## rubidium hexachloroplatinate (Rb2PtCl6) (space group Fm-3m), H_i
ML-HSE06 results
remark: further charges may be stable
trap level Et − Ev (0/1-): 2.70 eV

## Ac2N6P2Ti (space group R-3m), Dy_Ac
ML-r²SCAN with HSE06 band edges results
remark: further charges may be stable; 4f levels left out
trap level Et − Ev (0/1-): 2.43 eV

## TiSnO4 (space group Cm), Al on Sn's site
ML-r²SCAN with HSE06 band edges results
remark: further charges may be stable
trap level Et − Ev (0/1-): 0.71 eV

## Cd3STe2 (space group Cc), Sb_Te
ML-r²SCAN with HSE06 band edges results
remark: further charges may be stable
trap level Et − Ev (0/1-): 0.52 eV

## Ba4Sb6O19 (space group I23), P on Sb's site
ML-HSE06 results
remark: further charges may be stable
trap level Et − Ev (0/1-): 2.62 eV

## La2MgSe5Zn (space group P41), N_Se
ML-DD-RSH-CAM results
remark: further charges may be stable
trap level Et − Ev (0/1-): 0.40 eV

## MoS4Tc (space group Amm2), V_S
ML-DD-RSH-CAM results
remark: further charges may be stable
trap level Et − Ev (0/1-): 0.77 eV

## RuMo2Se4 (space group P-1), Ag on Se's site
ML-HSE06 results
remark: further charges may be stable
trap level Et − Ev (0/1-): 0.66 eV

## silica (SiO2) (space group C2/c), Pt_Si
ML-DD-RSH-CAM results
remark: further charges may be stable
trap level Et − Ev (0/1-): 6.50 eV

## K2TiW3O12 (space group R-3m), K vacancy
ML-HSE06 results
remark: further charges may be stable
trap level Et − Ev (0/1-): 0.57 eV

## CuGeN2 (space group Pna21), interstitial N
ML-r²SCAN with HSE06 band edges results
remark: further charges may be stable
trap level Et − Ev (0/1-): 1.68 eV

## Al10O16Zn (space group R3m), Li_Zn
ML-HSE06 results
remark: further charges may be stable
trap level Et − Ev (0/1-): 0.68 eV

## ThSnO4 (space group I41md), Cr on Sn's site
ML-HSE06 results
remark: further charges may be stable
trap level Et − Ev (0/1-): 1.67 eV

## aluminum phosphide (AlP) (space group F-43m), Ti_Al
ML-HSE06 results
remark: further charges may be stable
trap level Et − Ev (0/1-): 2.14 eV

## chalcopyrite MgSb2Si, Sb_Mg
ML-DD-RSH-CAM results
remark: further charges may be stable
trap level Et − Ev (0/1-): 1.16 eV

## CaAs2O6 (space group P-31m), Si on O's site
ML-r²SCAN with HSE06 band edges results
remark: further charges may be stable
trap level Et − Ev (0/1-): 4.39 eV